NaAg3In2 [P6/mmm], (10-10) surface; ML-r2SCAN+rVV10; work function Φ: 3.47 eV
Pd2HfSc [Fm-3m], (111) surface; ML-r2SCAN; work function Φ: 3.24 eV